Learned estimates of DFT results for known or invented materials (not first-principles results).

When an interstitial lithium atom (Li_i) in As2 Cd1 in Pna21 (in the growth that favours it most) is calculated with ML-r²SCAN with HSE06 band edges (remark: further charges may be stable), the midgap formation energy is 0.47 eV.